Surrogate-model predictions

Crystal; Space group; System; Theory; Remark; Result
α-Al2O3; -; nearest-neighbour configuration of Sn substituting for Al and one C atom in an interstitial position; ML-HSE06; shallow levels aren't counted; transition level above valence band (-1/-2) 6.5 eV
zinc-blende ZnS; F-43m; first-neighbour pair formed by Fe at a site normally held by Zn and one Cr atom in an interstitial position; ML-estimated HSE06; shallow levels aren't counted; ε(0/-1) above the valence band maximum 3.21 eV
fluorite CaF2; -; substitutional Y on the Ca site adjacent to H at an interstitial site; surrogate HSE06; shallow levels aren't counted; transition level above valence band (0/-2) 9.43 eV
bulk 2H-WSe2; -; 1NN complex of Ga on the W sublattice with substitutional Mg on the W site; surrogate HSE06; shallow levels aren't counted; transition level above valence band (-1/-2) 0.65 eV
cubic Y2O3; -; molybdenum in place of one yttrium atom next to silicon substituting for yttrium; ML-HSE06; shallow levels aren't counted; (-2/-3) level measured from the valence band maximum 5.53 eV
wurtzite AlN; -; complex of arsenic replacing a nitrogen atom and a C_Al substitution; ML-predicted HSE06; shallow levels aren't counted; transition level above valence band (+4/+3) 0.25 eV
monoclinic HfO2; -; V_Hf vacancy next to a V_Hf vacancy; ML-HSE06; shallow levels aren't counted; -3/-4 ionization level above the VBM 2.26 eV
silicon; -; interstitial Mn next to interstitial Si; ML-predicted HSE06; shallow levels aren't counted; transition level above valence band (0/-1) 1.13 eV
Hf0.5Zr0.5O2 in hafnia's polar orthorhombic form, with Hf and Zr in alternate (001) planes; -; 1NN complex of one F atom in place of a host O atom with a single Si atom replacing Hf; estimated HSE06; shallow levels aren't counted; transition level above valence band (+1/-1) 4.86 eV
hexagonal La2O3; -; nearest-neighbour pair of the Mg_La substitutional defect and the Ba-on-La substitution; ML-estimated HSE06; shallow levels aren't counted; thermodynamic 0/-2 level above the valence band 1.08 eV
β-Ga2O3; -; complex of substitutional Mo on the Ga sublattice and the Ga vacancy; ML-predicted HSE06; shallow levels aren't counted; transition level above valence band (0/-1) 2.72 eV
litharge-type SnO; -; nearest-neighbour configuration of the Y_Sn substitutional defect and one Cr atom in an interstitial position; ML-estimated HSE06; shallow levels aren't counted; location of ε(+2/+1) above the valence band edge 0.3 eV